These calculated values have been blurred a little, so none is exact

Al on the Hf sublattice paired with interstitial H at nearest-neighbour distance in monoclinic HfO2 was studied in approximate HSE06, where its position of the +1/0 level above the VBM equals 0.41 eV.
Within approximate HSE06, C on the Al sublattice and a single Ca atom replacing Al side by side in sapphire (Al2O3) is found to have a +1/0 ionization level above the VBM of 1.02 eV.